Estimated by a model fitted to DFT

tetragonal Si3Ge(110) [diamond structure (100)] on an orthorhombic SrSnO3(010) substrate was studied in ML-predicted r2SCAN+rVV10, where its work of interfacial separation equals 2.72 J m⁻².
rhombohedral PdCoO2(01-15) on a C49 ZrSi2(021) substrate was studied in ML-predicted r2SCAN+rVV10, where its work of interfacial separation equals 3.24 J m⁻².
L12 NbRh3(110) on a half-Heusler YPtSb(110) substrate was studied in ML-predicted r2SCAN+rVV10 (remark: this method failed a lab check: work of separation), where its work of interfacial separation equals 3.31 J m⁻².
cubic AuZn(111) on a cementite-type Cr3C(010) substrate was studied in ML-predicted r2SCAN+rVV10, where its work of interfacial separation equals 3.75 J m⁻².
tetragonal Mo2B(001) on a cubic ScS(100) substrate was studied in ML-predicted r2SCAN+rVV10, where its work of interfacial separation equals 2.31 J m⁻².
hexagonal PtSn(10-10) on a C49 ZrSi2(021) substrate was studied in ML-predicted r2SCAN+rVV10, where its work of interfacial separation equals 1.87 J m⁻².
Within ML-predicted r2SCAN+rVV10, orthorhombic HfTe5(010) on a tetragonal TlSe(100) substrate (remark: this method failed a lab check: work of separation) is found to have a work of interfacial separation of 0.21 J m⁻².
I4/mcm Zr2Ni(110) on Pm-3m YZn(111) was studied in ML-predicted r2SCAN+rVV10, where its work of interfacial separation equals 3.7 J m⁻².
α-Co2Si(001) on a B1 KI(110) substrate was studied in ML-predicted r2SCAN+rVV10 (remark: this method failed a lab check: work of separation), where its work of interfacial separation equals 0.71 J m⁻².
cubic Laves phase YPt2(110) on an orthorhombic BaB2Se6(001) substrate was studied in ML-predicted r2SCAN+rVV10 (remark: this method failed a lab check: work of separation), where its work of interfacial separation equals 1.09 J m⁻².
tetragonal ZrS(001) on an α-Co2Si(100) substrate was studied in ML-predicted r2SCAN+rVV10, where its work of interfacial separation equals 2.97 J m⁻².
orthorhombic Ir2Si(010) on a cubic Nb3Pt(110) substrate was studied in ML-predicted r2SCAN+rVV10, where its work of interfacial separation equals 5.06 J m⁻².
chalcopyrite-type ZnSnSb2(101) on an orthorhombic TlF3(010) substrate was studied in ML-predicted r2SCAN+rVV10, where its work of interfacial separation equals 1.45 J m⁻².
Within ML-predicted r2SCAN+rVV10, hexagonal NdGa2(0001) on a tetragonal Cr5B3(112) substrate is found to have a work of interfacial separation of 3.81 J m⁻².
orthorhombic LaRh(001) on a cubic AlSb(100) substrate was studied in ML-predicted r2SCAN+rVV10 (remark: this method failed a lab check: work of separation), where its work of interfacial separation equals 2.1 J m⁻².
Within ML-predicted r2SCAN+rVV10, Pnma NdRhO3(100) on F-43m YNiSb(110) is found to have a work of interfacial separation of 2.79 J m⁻².